* Ti<sub>6</sub>IrN (P-1, #2), (0 0 1) surface: ML-r²SCAN work function φ 3.55 eV